Machine-learning estimates, not calculations

crystal; symmetry; system; functional; result
4H-SiC; P63mc; 1NN complex of interstitial F with B at a site normally held by C; ML-estimated HSE06; complex binding energy with E_F at the conduction band's bottom -0.35 eV
Al2O3; -; Ta_int(+5), θ-phase; ML-estimated r2SCAN; hopping barrier for long-range diffusion 2.49 eV
InGaAs2; -; mobile interstitial Ti, q = +3, ordered zinc-blende; ML-estimated r2SCAN; migration barrier 1.22 eV
zinc-blende InP; -; W-on-In substitution adjacent to an extra K atom between lattice sites; ML-predicted HSE06; defect-pair binding energy for W_In(+1) + K_i(+1) → W_In–K_i(+2) -0.11 eV